Estimates from a network trained on simulations for possibly hypothetical materials

With ML-r²SCAN, we obtain for manganese in tungsten at 450 K a Gibbs energy of GB segregation of -0.69 eV.
With ML-r²SCAN, we obtain for arsenic in nickel at 600 K a Gibbs energy of GB segregation of -0.63 eV.